This document contains no calculations or measurements, only machine-learned estimates of what each named method would give. Some random noise has been added.

At the surrogate r2SCAN level, the interfacial segregation energy (energy at the preferred interface site, taking the semiconductor interior as zero) for substitutional Be on the Ge site at the interface of Ag (fcc) on Ge(110) (remark: an idealized interface) is -0.9 eV.
Going by surrogate r2SCAN, the bulk-to-interface segregation energy for amorphous Al2Hf2O7 on Si(001) with an interstitial Na atom at the interface (remark: an idealized interface; a learned potential made the glass) should be -3.2 eV.
The surrogate r2SCAN number for the relaxed separation work (lower of the values for leaving the impurity on the film or on the substrate) of Sb(0001) on C54-type TiSi2(111) with O at 6.2 atoms per nm² between them (remark: not checked against measurements) is 0.20 J/m².
Based on surrogate HSE06, the trap binding energy (last interstitial only, all species neutral, positive if trapped) for N at an interstitial site held at a monovacancy with two P substituted in its first shell in germanium is estimated at 2.6 eV.
The surrogate r2SCAN+rVV10 functional places the relaxed work of separation for Mo-ended SrMoO3(001) (cubic perovskite structure) covered first with 6.4 atoms of F per square nanometre and then with Mo(110) (remark: this method has passed no lab check, and failed one on pairs that react) at 1.4 J/m².
Within the surrogate r2SCAN approximation, the best-site segregation energy for Sn occupying one Si site placed at the ScCo-on-Si(110) interface (remark: an idealized interface) takes the value -0.9 eV.
Modelling a vacant site bordered by one Bi and one Zn in substitutional positions in germanium (remark: all defects neutral) with surrogate HSE06, one finds that the total vacancy-dopant binding energy is 3.0 eV.
For a system consisting of the 1NN complex of a single Au interstitial with an empty Si lattice site in HfSiO4, the surrogate HSE06 binding energy (neutral pair relative to its separate neutral parts, positive if bound) is about 7.43 eV.
The surrogate HSE06 result for the pair binding energy (energy of the isolated neutral defects minus that of the neutral pair) of substitutional W on the Si site next to H occupying one Si site in Si is 2.8 eV.
In the case of a substitutional Bi atom in the interfacial region of Sr/Ge(111) (remark: an idealized interface), the interfacial segregation energy from surrogate r2SCAN is -1.76 eV.
We report the surrogate r2SCAN interface segregation energy (referenced to the dopant inside the semiconductor, negative if the best interface site attracts it) for the As-on-Si substitution at the junction of Rh and Si(111) (remark: an idealized interface) as -1.15 eV.
The dopant segregation energy (positive if the dopant prefers the semiconductor interior to every interface site) for the TiAl2/Si(001) heterointerface hosting the W interstitial (remark: an idealized interface), according to surrogate r2SCAN, is about -2.4 eV.
